Estimates for ideal, clean interfaces

ML-r2SCAN+rVV10 predicts that Li(110) on ZrSiO4(101) (zircon structure) (remark: this method failed a lab check: a work of adhesion's change between two substrates) has a reversible work per unit area to separate the interface into two free surfaces of 1.94 J m-2.
ML-r2SCAN+rVV10 predicts that HfH2 (101) [I4/mmm] on TiO2 (112) [I41/amd] (remark: this method failed a lab check: work of separation) has a work per unit area to separate the interface into two free surfaces of 1.55 J m-2.
ML-r2SCAN+rVV10 predicts that Nb2C (100) [Pnma] on ScSe (100) [Fm-3m] has a work per unit area to separate the interface into two free surfaces of 1.92 J m-2.
ML-r2SCAN+rVV10 predicts that In (001) [I4/mmm] on NbB2 (10-11) [P6/mmm] has a work per unit area to separate the interface into two free surfaces of 1.57 J m-2.
ML-r2SCAN+rVV10 predicts that AuZn (100) [Pm-3m] on GaSe (0001) [P-6m2] (remark: this method failed a lab check: work of separation) has a work per unit area to separate the interface into two free surfaces of 0.54 J m-2.
ML-r2SCAN+rVV10 gives Ru (0001) [P63/mmc] on Sr3GeO (100) [Pnma] (remark: this method failed a lab check: work of separation) a work per unit area to separate the interface into two free surfaces of 1.82 J m-2.
ML-r2SCAN+rVV10 predicts that PtCoO2 (0001) [R-3m] on GaSe (0001) [P63/mmc] (remark: this method failed a lab check: work of separation) has a work per unit area to separate the interface into two free surfaces of 2.07 J m-2.
ML-r2SCAN+rVV10 gives ThNi2 (10-10) [P6/mmm] on PdGa (110) [P213] a work per unit area to separate the interface into two free surfaces of 3.74 J m-2.
ML-r2SCAN+rVV10 gives Pm-3m HoRh(111) on P-4m2 AlInAs2(001) [zincblende (100)] (remark: this method failed a lab check: work of separation) a work per unit area to separate the interface into two free surfaces of 2.5 J m-2.
ML-r2SCAN+rVV10 gives a CoAl (110)/B-terminated ReB2 (0001) (rhenium diboride structure) stack (remark: this method has passed no lab check, and failed one on pairs that react) a reversible work per unit area to separate the interface into two free surfaces of 3.32 J m-2.
ML-r2SCAN+rVV10 gives Sn (101) [I41/amd] on Ba2ZnSb2 (110) [Ibam] (remark: this method failed a lab check: work of separation) a work per unit area to separate the interface into two free surfaces of 0.81 J m-2.
ML-r2SCAN+rVV10 predicts that Ba4Ta2O9 (0001) [P63/m] on K3Bi (10-10) [P63/mmc] has a work per unit area to separate the interface into two free surfaces of 0.79 J m-2.
ML-r2SCAN+rVV10 predicts that LiO (11-20) [P63/mmc] on SrTiO3 (110) [Pm-3m] has a work per unit area to separate the interface into two free surfaces of 1.71 J m-2.
ML-r2SCAN+rVV10 predicts that Fm-3m Cu(111) on P3121 GaPO4(0001) (remark: this method failed a lab check: work of separation) has a work per unit area to separate the interface into two free surfaces of 1.55 J m-2.
ML-r2SCAN+rVV10 gives TaNi2 (112) [I4/mmm] on Bi4Si3O12 (100) [I-43d] (remark: this method failed a lab check: work of separation) a work per unit area to separate the interface into two free surfaces of 2.59 J m-2.
ML-r2SCAN+rVV10 gives MoSi2 (001) [I4/mmm] on Y6WO12 (11-20) [R-3] (remark: this method failed a lab check: work of separation) a work per unit area to separate the interface into two free surfaces of 1.16 J m-2.
ML-r2SCAN+rVV10 predicts that LiCoO2 (10-14) [R-3m] on PrOI (001) [P4/nmm] has a work per unit area to separate the interface into two free surfaces of 0.34 J m-2.
ML-r2SCAN+rVV10 gives Pt5Se4 (001) [P21/c] on Mg (0001) [P63/mmc] a work per unit area to separate the interface into two free surfaces of 1.91 J m-2.
ML-r2SCAN+rVV10 predicts that LiZn (100) [Fd-3m] on ZrN (100) [Fm-3m] has a work per unit area to separate the interface into two free surfaces of 1.68 J m-2.
ML-r2SCAN+rVV10 gives a Sr (111)/CaTiO3 (001) (orthorhombic perovskite structure) stack (remark: this method failed a lab check: a work of adhesion's change between two substrates) a reversible work per unit area to separate the interface into two free surfaces of 1.04 J m-2.
ML-r2SCAN+rVV10 gives PdGa (100) [P213] on Ta2Si (101) [I4/mcm] a work per unit area to separate the interface into two free surfaces of 3.15 J m-2.
ML-r2SCAN+rVV10 gives P42/n Nb3Si(100) on P6/mmm YSi2(10-11) a work per unit area to separate the interface into two free surfaces of 2.79 J m-2.
ML-r2SCAN+rVV10 gives CuAlTe2 (110) [I-42d] on KDyS2 (10-14) [R-3m] a work per unit area to separate the interface into two free surfaces of 0.51 J m-2.
ML-r2SCAN+rVV10 predicts that Fm-3m CaF2(110) on Fm-3m RbH(110) has a work per unit area to separate the interface into two free surfaces of 0.44 J m-2.
ML-r2SCAN+rVV10 gives TiSi2 (021) [Cmcm] on HfS3 (001) [P21/m] (remark: this method failed a lab check: work of separation) a work per unit area to separate the interface into two free surfaces of 0.82 J m-2.
ML-r2SCAN+rVV10 gives NdOBr (001) [P4/nmm] on NdScO3 (101) [Pnma] a work per unit area to separate the interface into two free surfaces of 0.58 J m-2.
ML-r2SCAN+rVV10 gives Rh2P (111) [Fm-3m] on Ta2GaC (0001) [P63/mmc] a work per unit area to separate the interface into two free surfaces of 4.45 J m-2.
ML-r2SCAN+rVV10 gives Cmcm VB(010) on Cmce Ba2PdF6(100) (remark: this method failed a lab check: work of separation) a work per unit area to separate the interface into two free surfaces of 1.75 J m-2.
ML-r2SCAN+rVV10 gives Pm-3m TiTc(100) on P63/mmc Ti2AlC(0001) a work per unit area to separate the interface into two free surfaces of 4.92 J m-2.
ML-r2SCAN+rVV10 gives I4/mmm Gd2BiO2(001) on Pnma Ca2GeO4(010) (remark: this method failed a lab check: work of separation) a work per unit area to separate the interface into two free surfaces of 1.91 J m-2.
ML-r2SCAN+rVV10 gives AgMg(110) on Y-ended YB2(11−21) (aluminium diboride structure) (remark: this method has passed no lab check, and failed one on pairs that react) a reversible work per unit area to separate the interface into two free surfaces of 1.54 J m-2.
ML-r2SCAN+rVV10 predicts that Fm-3m TaC(100) on P-6m2 MoP(10-11) has a work per unit area to separate the interface into two free surfaces of 3.05 J m-2.